Estimated by a model fitted to DFT

ML-r2SCAN+rVV10 run on NbO(100) [Pm-3m] on CaMg2As2(10-11) [P-3m1] (remark: this method failed a lab check: work of separation) finished: work of separation per unit area = 1.3 J m-2
ML-r2SCAN+rVV10 run on Ir2Si(010) [Pnma] on FeCo(110) [Pm-3m] finished: work of separation per unit area = 4.4 J m-2